Task: estimate the ML-r2SCAN+rVV10 result for monolayer BiOBr on Y(10-10).
Answer: unrelaxed W_sep 2.04 J m⁻²